Sr3As6O6N8 (space group P-3), C on N's site / ML-HSE06 hybrid DFT (remark: further charges may be stable) / charge-state transition level (+/0) referenced to the VBM: 0.94 eV
AlZnSbTe (space group No. 139), F_Te center / ML-r2SCAN+rVV10 with HSE06 band edges (remark: further charges may be stable) / charge-state transition level (+/0) referenced to the VBM: 0.83 eV
La3Au3Bi4 (space group I-43d), interstitial Au / ML-HSE06 hybrid DFT (remark: further charges may be stable) / charge-state transition level (+/0) referenced to the VBM: 0.76 eV
Y2O3 (space group No. 62), Hf_Y center / ML-HSE06 hybrid DFT (remark: further charges may be stable) / charge-state transition level (+/0) referenced to the VBM: 4.26 eV